Machine-learning estimates, not calculations

Within surrogate r²SCAN+rVV10, Pnma TiSi(210) on P4/nmm InBi(001) is found to have a work of separation of 0.91 J/m².

the Ba₃V₂O₈ (011̄2)/P (010) interface was studied in surrogate r²SCAN+rVV10, where its work of separation equals 0.31 J/m².

the Y₂BiO₂ (103)/RbErO₂ (101̄4) interface was studied in surrogate r²SCAN+rVV10 (remark: this method failed a lab check: work of separation), where its work of separation equals 0.91 J/m².

I41/amd Mo2N(101) on P63/mmc Mg(10-11) was studied in surrogate r²SCAN+rVV10, where its work of separation equals 3.12 J/m².